A machine-learned model estimated all of the following values to approximate the stated functional; they are not calculations or measurements. Some random noise has been added.

Surrogate HSE06 pairing energy (isolated neutral defects minus neutral pair, positive if bound) for Cd substituting for Mg with the Bi-on-O substitution as its nearest neighbour in rock-salt MgO: 0.3 eV.
Q: What is the surrogate HSE06 sequential binding energy (energy with which the preformed neutral cluster holds one further neutral interstitial) for Si containing Zr at an interstitial site attached to the Bi4V complex? A: 1.2 eV.
For Yb on SiGe(001) with Sb on the Si sublattice at the interface (remark: an idealized interface), surrogate r2SCAN gives the dopant segregation energy (positive if the dopant prefers the semiconductor interior to every interface site) as about -1.5 eV.
In surrogate r2SCAN, the work of adhesion (energy per area to part the interface into relaxed surfaces, leaving the impurity where the energy is lower) associated with β-YF3-type YF3(001) covered first with 3.8 atoms/nm² of F and then with Pb(001) (remark: not checked against measurements) is about 0.5 J/m².
As for the Zn_i defect trapped by a vacancy with one As on neighbouring lattice sites in silicon (remark: all defects neutral), the stepwise interstitial binding energy with surrogate HSE06 comes out at about 5.1 eV.
The surrogate HSE06 result for the pair binding energy of Hf occupying one C site in the first coordination shell of one In atom in place of a host C atom in C (remark: all defects neutral) is 0.34 eV.
The defect-pair binding energy (all species neutral, positive for attraction) that surrogate HSE06 assigns to the centre in monolayer MoSe2 resulting from the capture of an added B atom on top of the layer by an empty Se lattice site is 3.3 eV.
When Fe at an interstitial site in the interfacial region of Ti2AlN (MAX phase)/Si(110) (remark: an idealized interface) is treated with surrogate r2SCAN, the best-site segregation energy (interface minus semiconductor interior) is -2.8 eV.
The entry for silicon containing interstitial Ru attached to a vacant site bordered by one Zn in substitutional positions records the surrogate HSE06 incremental binding energy (separate cluster and interstitial minus the combined complex, all neutral) as 3.53 eV.
At the surrogate HSE06 level, the complex binding energy (sum of the two neutral formation energies minus that of the neutral pair) for zinc-blende GaAs containing the H_As substitutional defect and Pd substituting for Ga as nearest neighbours is about 1.4 eV.
The surrogate r2SCAN relaxed film-substrate work of separation for Pd(001) in contact with HfO2(111) (baddeleyite structure) across an interface containing 5.1 atoms/nm² of Cl (remark: not checked against measurements) is 0.09 J/m².
Turning to Sb at a site normally held by Te adjacent to Si occupying one Mo site in monolayer MoTe2, the surrogate HSE06 pairing energy (isolated neutral defects minus neutral pair, positive if bound) amounts to 0.62 eV.
The surrogate r2SCAN prediction for the segregation energy per atom (most stable interface position minus a position inside the semiconductor) of interstitial Sc at the interface that SiGe(001) forms with HfMo2 (remark: an idealized interface) is -2.6 eV.
System: the nearest-neighbour configuration of the Ti-on-Ge substitution and the Mo_i defect in Ge; functional: surrogate HSE06; binding energy (energy released when two neutral defects form a neutral pair): about 1.2 eV.
The surrogate r2SCAN number for the segregation energy per dopant atom of interstitial Co at the interface that SiGe(110) forms with CuAl (relaxed from COD 9017528) (remark: an idealized interface) is about -2.1 eV.
For In2O3 containing the In vacancy and Ni occupying one In site as nearest neighbours, the defect-pair binding energy (all species neutral, positive for attraction) at the surrogate HSE06 level of theory is 0.8 eV.
The surrogate r2SCAN+rVV10 result for the relaxed work of adhesion of the interface between Ir(111) and ZrO2(111) (baddeleyite structure) containing 7.1 S atoms per square nanometre (remark: this method failed a lab check: a work of adhesion's change between two substrates) is about 0.5 J/m2.
For reference, the surrogate HSE06 neutral-pair binding energy for the first-neighbour pair formed by Co at a site normally held by B and one Cr atom in place of a host B atom in zinc-blende BAs is 0.9 eV.
